Surrogate-model predictions

crystal, functional, remark, result
hexagonal Ru2B3(10-12)/tetragonal TiAl(001) interface, estimated r2SCAN+rVV10, -, separation work 5.88 J m-2
La(001)–Li-ended γ-LiAlO2-structured LiAlO2(101) interface, estimated r2SCAN+rVV10, this method failed a lab check: a work of adhesion's change between two substrates, ideal work of separation (W_sep) 0.79 J m-2
hexagonal NbB2(0001)/monoclinic Co2Al9(101) interface, estimated r2SCAN+rVV10, -, separation work 4.49 J m-2
α-Ga(100)/trigonal CaI2(0001) interface, estimated r2SCAN+rVV10, this method failed a lab check: work of separation, separation work 0.28 J m-2
TiSi2(001) (Cmcm)/α-V3S(101) interface, estimated r2SCAN+rVV10, -, separation work 3.2 J m-2
tetragonal TiAl(101)/orthorhombic CaCl2(110) interface, estimated r2SCAN+rVV10, this method failed a lab check: work of separation, separation work 0.58 J m-2
cubic GeTe(110)/half-Heusler LiAlGe(110) interface, estimated r2SCAN+rVV10, -, separation work 1 J m-2
Pbca ZnSb(010) on P-1 In4Sn3O12(001), estimated r2SCAN+rVV10, -, separation work 1.03 J m-2
tetragonal TaAs(001)/hexagonal Ti(10-10) interface, estimated r2SCAN+rVV10, -, separation work 4.91 J m-2
R-3m Ba3V2O8(0001) on Ibam SiS2(100), estimated r2SCAN+rVV10, -, separation work 0.17 J m-2
tetragonal TaAs(001)/hexagonal Pd2Ge(10-10) interface, estimated r2SCAN+rVV10, -, separation work 4.5 J m-2
orthorhombic BaGeO3(001)/rhombohedral Bi2Te3(0001) interface, estimated r2SCAN+rVV10, -, separation work 0.26 J m-2